{"formula": "SrIrSi2", "sg": "Cmcm", "xc": "ML-r²SCAN", "shear modulus [GPa]": 44.4}
{"formula": "Ba2Pt3AgSb4", "sg": "P-4m2", "xc": "ML-r2SCAN+rVV10", "shear modulus [GPa]": 31.7}
{"formula": "MgNi4S5", "sg": "P63/mmc", "xc": "ML-r2SCAN+rVV10", "shear modulus [GPa]": 55}
{"formula": "ZnCo5", "sg": "Cmmm", "xc": "ML-r²SCAN", "shear modulus [GPa]": 81}
{"formula": "Ba7SiHg2Ge14O32", "sg": "P21", "xc": "ML-r²SCAN", "shear modulus [GPa]": 25.7}
{"formula": "SrV4Sn12", "sg": "Im-3", "xc": "ML-r²SCAN", "shear modulus [GPa]": 36.9}
{"formula": "ordered Mg0.5Zn0.5Te0.75Se0.25", "sg": "P-4m2", "xc": "ML-r2SCAN+rVV10", "shear modulus [GPa]": 18.7}
{"formula": "TlAl2Ge3", "sg": "Pmc21", "xc": "ML-r²SCAN", "shear modulus [GPa]": 27.3}
{"formula": "Ca3ZnNi4O8", "sg": "Cm", "xc": "ML-r2SCAN+U", "shear modulus [GPa]": 78}
{"formula": "ordered Hf0.75Ti0.25Si0.25Ge0.75", "sg": "Pmmm", "xc": "ML-GGA-PBEsol", "shear modulus [GPa]": 79}
{"formula": "Mg6MnVO8", "sg": "P4/mmm", "xc": "ML-r2SCAN+U+rVV10", "shear modulus [GPa]": 123}
{"formula": "MoZn13", "sg": "C2/m", "xc": "ML-r²SCAN", "shear modulus [GPa]": 49}
{"formula": "CoSc5(AsO4)6", "sg": "Cc", "xc": "ML-r2SCAN+U", "shear modulus [GPa]": 51}
{"formula": "RaCa2Gd4Sb2PtPb", "sg": "P1", "xc": "ML-r2SCAN+rVV10", "shear modulus [GPa]": 26.9}
{"formula": "Ti2PS10", "sg": "P21212", "xc": "ML-r2SCAN+rVV10", "shear modulus [GPa]": 10.7}
{"formula": "NaLi2YCl6", "sg": "R3", "xc": "ML-r²SCAN", "shear modulus [GPa]": 11.5}
{"formula": "PdP4F12", "sg": "I-43m", "xc": "ML-r2SCAN+rVV10", "shear modulus [GPa]": 4.56}
{"formula": "ordered Co2Sn1.5Ge1.5Te3", "sg": "R-3", "xc": "ML-r²SCAN", "shear modulus [GPa]": 59}
{"formula": "Fe2Cu2Sn", "sg": "P6122", "xc": "ML-r²SCAN", "shear modulus [GPa]": 48.9}
{"formula": "Dy2Mn3Si", "sg": "R-3m", "xc": "ML-GGA-PBEsol", "shear modulus [GPa]": 57}
{"formula": "In2Ag3BiTe", "sg": "C2/m", "xc": "ML-r2SCAN+rVV10", "shear modulus [GPa]": 15.4}
{"formula": "PuSnGe", "sg": "Cmcm", "xc": "ML-r²SCAN", "shear modulus [GPa]": 41.2}
{"formula": "MgHf3S6", "sg": "C2/m", "xc": "ML-r2SCAN+rVV10", "shear modulus [GPa]": 43.7}
{"formula": "Cs2NaCaH5", "sg": "I4mm", "xc": "ML-r2SCAN+rVV10", "shear modulus [GPa]": 10.7}